Task: estimate the ML-r²SCAN result for ZnAl2P2 (P63/mmc).
Answer: interband part of Im ε(ω) at a photon energy of 1.5 eV 1.49

Q: What does ML-r²SCAN give for ScHf2TiC4 (R-3m)?
A: The interband part of Im ε(ω) at a photon energy of 1.5 eV is 16.2.

Q: What does ML-r²SCAN give for YMg3B2 (P6/mmm)?
A: The interband part of Im ε(ω) at a photon energy of 1.5 eV is 18.6.

Q: What does ML-r²SCAN give for La8Al2IrPt21 (R-3m)?
A: The interband part of Im ε(ω) at a photon energy of 1.5 eV is 28.9.